{"formula": "orthorhombic CaGaSb2", "sg": "Pmc21, no. 26", "xc": "ML-DFT (r2SCAN)", "stiffness matrix element C33 [GPa]": 64}
{"formula": "orthorhombic CaZn2Ge2O7", "sg": "Cmc21, no. 36", "xc": "ML-DFT (r2SCAN)", "stiffness matrix element C33 [GPa]": 153}
{"formula": "trigonal Ra2MnPtO6", "sg": "P-3m1, no. 164", "xc": "ML-r2SCAN+U", "stiffness matrix element C33 [GPa]": 287}
{"formula": "monoclinic C17H13CuBr3O6", "sg": "C2, no. 5", "xc": "ML-r2SCAN+rVV10", "stiffness matrix element C33 [GPa]": 27}
{"formula": "K6Sc5Cu5Sb4S25", "sg": "Aea2", "xc": "ML-DFT (r2SCAN)", "stiffness matrix element C33 [GPa]": 57}
{"formula": "rhombohedral NaIn4As3", "sg": "R-3m, no. 166", "xc": "ML-r2SCAN+rVV10", "stiffness matrix element C33 [GPa]": 63}
{"formula": "Tb7ThFeHg7I4", "sg": "P63/mmc", "xc": "ML-DFT (r2SCAN)", "stiffness matrix element C33 [GPa]": 76}
{"formula": "tetragonal Ag4HfO4", "sg": "I-42m, no. 121", "xc": "ML-r2SCAN+rVV10", "stiffness matrix element C33 [GPa]": 95}